Surrogate-model predictions

Compound	Theory	Remark	Work of separation [J/m²]
LaOBr(001) with a TiN(100) overlayer	surrogate r²SCAN+rVV10	this method failed a lab check: work of separation	0.5
Pbcn W2C(101) on Pm-3m TiRu(100)	surrogate r²SCAN+rVV10	-	5.7
Pt2Si(101) with a Pt(100) overlayer	surrogate r²SCAN+rVV10	-	3.4
MgSiN2(120) with a B6P(01-12) overlayer	surrogate r²SCAN+rVV10	-	3.1
Co(0001) on N-ended TaN(11−21) (ε-TaN structure)	surrogate r²SCAN+rVV10	this method has passed no lab check, and failed one on pairs that react	3.4
PtSe2(0001) with a Hf2Si(101) overlayer	surrogate r²SCAN+rVV10	-	1.8
Yb(100) with a ScB12(110) overlayer	surrogate r²SCAN+rVV10	-	3.2
HfSiO4(110) with a Zr2Ni(101) overlayer	surrogate r²SCAN+rVV10	this method failed a lab check: work of separation	1.6